crystal & space group & case & theory & isotopically pure κ$_{ph}$ [W/mK] \\
\hline
In$_{5}$Sb$_{2}$PSe$_{3}$ & Pmm2, #25 & 300 K & ML-DFT-r2SCAN & 2.91 \\